Surrogate-model predictions

tetragonal FePt(001) on cubic RbF(100); ML-predicted r2SCAN+rVV10 (remark: this method failed a lab check: work of separation); W_sep 0.22 J m⁻²
orthorhombic PtGe2(101) on cubic ZrN(100); ML-predicted r2SCAN+rVV10; W_sep 2.19 J m⁻²